Surrogate-model predictions

InBi(001) (P4/nmm) covered by Nb4N5(001) (I4/m) by estimated r2SCAN+rVV10 → interfacial work of separation 0.83 J m-2
BeTe(100) (F-43m) covered by MgSiAs2(001) (I-42d) by estimated r2SCAN+rVV10 → interfacial work of separation 1.56 J m-2
Ce(001) on MoSi2(101) (molybdenum disilicide structure) by estimated r2SCAN+rVV10 (remark: this method has passed no lab check, and failed one on pairs that react) → interfacial work of separation 3.28 J m-2
K2S3(100) (Cmc2_1) covered by Co(100) (Fm-3m) by estimated r2SCAN+rVV10 (remark: this method failed a lab check: work of separation) → interfacial work of separation 1.87 J m-2